Approximate values: calculated results with some random noise added.

Evaluating the bulk-to-interface segregation energy ΔE_seg (Si0.5Ge0.5 bulk reference) for N_Ge or N_Si at the Si0.5Ge0.5/Si(001) interface (1.69×10¹⁴ per cm²) (remark: another sort of site lies lower; the alloy is an ordered stand-in) with approximate r²SCAN gives -0.30 eV.
Modelling the N–Ga complex (N_{O}–Ga_{Hf}) in hafnium zirconate (Pc, an ordered alloy) with approximate PBE0, one finds that the (2+/+) double donor level above the valence band is 1.96 eV.
For the W_sep of Ni(111) on TiO2(001) (brookite structure) (remark: this method failed a lab check: a work of adhesion's change between two substrates), approximate r²SCAN+rVV10 yields 1.3 J/m^2.
For the H–Ca complex (H_{i}–Ca_{Hf}) in baddeleyite-type hafnium(IV) oxide (remark: the host may rearrange around Ca_Hf(0)), the approximate HSE06 association energy (isolated defects minus complex) for neutral defects is about 4.95 eV.
Result for the Mg–C complex (Mg_{Al}–C_{O}) in α-aluminum(III) oxide, approximate HSE06 level, association energy (isolated defects minus complex) for C_{O}^{+} + Mg_{Al}^{-} -> (C_{O}-Mg_{Al})^{0}: 0.81 eV.
